Machine-learning estimates for known or invented materials

YbSeO3Cl (space group Pnma, No. 62) / ML-r2SCAN meta-GGA / conduction-band effective mass 45 m₀
C28H28N6 (space group P-1, No. 2) / ML-r²SCAN+rVV10 / conduction-band effective mass 6 m₀
UAgCsTe3 (space group Cmcm, No. 63) / ML-r2SCAN meta-GGA / conduction-band effective mass 4 m₀
Ir3RhK4S8 (space group R-3m, No. 166) / ML-r2SCAN meta-GGA / conduction-band effective mass 0.6 m₀
PaSr2N3 (space group Fddd, No. 70) / ML-r²SCAN+rVV10 / conduction-band effective mass 0.6 m₀
Zn32O16TeS15 (space group I-4) / ML-r2SCAN meta-GGA / conduction-band effective mass 0.21 m₀
CeNbO4 (space group R3) / ML-r²SCAN+U / conduction-band effective mass 4 m₀
ScK2CsCl6 (space group P-1, No. 2) / ML-r²SCAN+rVV10 / conduction-band effective mass 9 m₀
C13H14Cl2Ti (space group C2/c) / ML-r²SCAN+rVV10 / conduction-band effective mass 15 m₀
CuInAl4Se8 (space group C2, No. 5) / ML-r2SCAN meta-GGA / conduction-band effective mass 0.24 m₀
NpCuS2 (space group P21/c, No. 14) / ML-r²SCAN+rVV10 / conduction-band effective mass 0.8 m₀
KSrYBr6 (space group P-31c) / ML-r²SCAN+rVV10 / conduction-band effective mass 6 m₀